Output of a DFT surrogate

[ML-HSE] monoclinic Sr2BePoO6 [No. 11]: electronic polarizability = 15.7 Å³ per formula unit
[ML-r2SCAN+rVV10] Sr32Ag33Ir3 [R3]: reflectivity at 633 nm = 58.5 %
[ML-r²SCAN] tetragonal C6TaPd [No. 139]: g(EF) = 0.240 per eV per atom
[ML-r²SCAN] MnFeCo2BPt6 [Amm2]: lowest free-carrier plasma energy = 3.62 eV
[ML-r²SCAN] orthorhombic Ce-Mg-Nb compound CeMgNb [No. 63]: cohesion energy = 3.99 eV/atom
[ML-r2SCAN+rVV10] hexagonal LaInH2I4 [No. 187]: electron effective mass for density of states calculations = 2.48 m0
[ML-r²SCAN] tetragonal Ca-La-Cu compound CaLa2Cu [No. 99]: imaginary part of the interband dielectric function at 0.5 eV = 71
[ML-r2SCAN+rVV10] monoclinic Ba6TeO5 [No. 12]: F_vib including zero-point energy at 200 K = -1.3 meV/atom
[ML-r²SCAN] cubic Mg2Ga2Ge2Ir3Pd3 [No. 216]: electrical resistivity times electron MFP = 15.0 ×10⁻¹⁶ Ω m²
[ML-r2SCAN+U] CuCo2F6 [P42/mnm]: largest local spin moment inside an integration sphere = 2.65 μ_B
[ML-r²SCAN] orthorhombic Ta-Rh-Zn compound Ta2Rh9Zn [No. 55]: imaginary part of the interband dielectric function at 0.5 eV = 88
[ML-DD-r2SCANH with spin-orbit coupling] triclinic CrIn12SeO24 [No. 1]: DD-r2SCANH minimum direct gap minus fundamental gap = 0.032 eV
[ML-r²SCAN] monoclinic Hf-Co-Al compound Hf6CoAl3 [No. 11]: DOS at EF with SOC = 0.68 per eV per atom
[ML-r²SCAN] tetragonal iridium yttrium germanide (Ir5YGe) [No. 123]: ρ × λ (worst axis) = 12.6 ×10⁻¹⁶ Ω m²
[ML-r2SCAN+rVV10] Ag2O3(110) with a CaSc2O4(001) overlayer: minimum atom–atom distance between film and substrate = 2.00 angstrom
[ML-r²SCAN] monoclinic lithium dysprosium sulfide (LiDy6S8) [No. 12]: rms Fermi velocity ⟨v_F²⟩^(1/2) = 7.24 ×10⁵ m/s
[ML-r²SCAN] tetragonal Tl2SI2Cl4 [No. 87]: r2SCAN band gap without spin-orbit coupling = 1.57 eV
[ML-r²SCAN] orthorhombic rubidium nickel tin sulfide (Rb2Ni2SnS4) [No. 69]: cohesion energy = 3.70 eV/atom
[ML-r²SCAN] cubic Pb2B2O5 [No. 204]: index of refraction (n) = 2.02
[ML-r²SCAN] hexagonal Mg2V2GaSiBi [No. 187]: cohesion energy = 3.40 eV/atom
[ML-r2SCAN with spin–orbit coupling] Li2CaC3 [I4/mmm]: conduction-band spin splitting = 0.0 meV
[ML-r²SCAN] Y2HoTlS6 [R3]: average LO phonon energy = 34.1 meV
[ML-r²SCAN] orthorhombic Ca3Mg2Zr5Cu2Ag3S15 [No. 63]: predicted band gap including spin-orbit coupling = 0.01 eV
[ML-r²SCAN] monoclinic lithium lead chromium oxide (Li4PbCrO6) [No. 5]: splitting between the lowest CB and the next like-spin CB = 1.46 eV
[ML-r²SCAN] monoclinic Sn2Ge3O8 [No. 12]: largest gap in the vibrational density of states (VDOS) = 0 cm^-1
[ML-r2SCAN with spin–orbit coupling] AlIn3Bi4Se12 [F-43m]: conduction-band spin splitting = 21.2 meV
[ML-r²SCAN] Y3Pd12Sn [P4/mmm]: reflectivity at 550 nm = 52.7 %
[ML-r2SCAN+rVV10 with HSE06 band edges] Bi4Se3(0001) on BeTe(110) (remark: this method failed a lab check): barrier height ΦBp = 1.04 eV
[ML-r2SCAN+rVV10 with HSE06 band edges] cubic indium phosphide (InP) [No. 216], chromium substitutional on indium (remark: further charges may be stable): charge-state transition level (0/−) under the CBM = 0.46 eV
[ML-r²SCAN] VTaB3 [Cmcm]: Debye temperature (ΘD) = 790 K
[ML-r²SCAN] orthorhombic yttrium copper gallium oxide (Y4CuGaO) [No. 63]: atomic volume = 22.2 Å^3/atom
[ML-r²SCAN] monoclinic Hf-Rh-Au compound HfRhAu11 [No. 12]: atomic volume = 17.4 Å^3/atom